Surrogate-model predictions

According to ML-estimated HSE06, an O_C substitution next to a Te atom occupying a Si site in 4H-SiC (remark: shallow levels aren't counted) has a position of the +2/+1 level above the VBM of 2.18 eV.

According to ML-estimated HSE06, the Br_P-O_P pair in 3C-GaP (remark: shallow levels aren't counted) has a location of ε(+3/+1) above the valence band edge of 0.53 eV.

At the surrogate HSE06 level, the Al_Ti-Cu_Sr complex in tetragonal SrTiO3 (remark: shallow levels aren't counted) shows a transition level above valence band (+1/0) of 0.49 eV.

According to surrogate HSE06, the nearest-neighbour pair of a single Ta atom replacing Zr and substitutional C on the Zr site in monoclinic ZrO2 (remark: shallow levels aren't counted) has a transition level for -1/-3 relative to the VBM of 4.6 eV.

At the ML-estimated HSE06 level, the C_i defect directly beside interstitial Be in θ-Al2O3 (remark: shallow levels aren't counted) shows a transition level above valence band (0/-2) of 6.3 eV.

At the ML-estimated HSE06 level, the Co_i-Li_i pair in fluorite CaF2 (remark: shallow levels aren't counted) shows a transition level above valence band (+2/+1) of 6.51 eV.

According to ML-estimated HSE06, the Na-on-Ti substitution and the La-on-Ti substitution side by side in rutile (TiO2) (remark: shallow levels aren't counted) has a transition level above valence band (-1/-2) of 0.66 eV.

At the ML-estimated HSE06 level, N on O's site next to interstitial Li in rutile SnO2 [P42/mnm] (remark: shallow levels aren't counted) shows a ε(+5/+1) above the valence band maximum of 0.5 eV.

According to ML-predicted HSE06, the Mo_Hf-Cl_i pair in HfSiO4 [I41/amd] (remark: shallow levels aren't counted) has a transition level for +1/0 relative to the VBM of 3.27 eV.

At the ML-predicted HSE06 level, the Mg_Ga-Cu_i complex in β-Ga2O3 (remark: shallow levels aren't counted) shows a +2/+1 level relative to the VBM of 0.27 eV.

According to surrogate HSE06, the Li_Hf-V_O pair in monoclinic HfO2 (remark: shallow levels aren't counted) has a E(+2/+1) − E_VBM of 0.62 eV.

According to surrogate HSE06, the 1NN complex of Te substituting for O with La at a site normally held by Sc in bixbyite Sc2O3 (remark: shallow levels aren't counted) has a location of ε(+5/+4) above the valence band edge of 0.08 eV.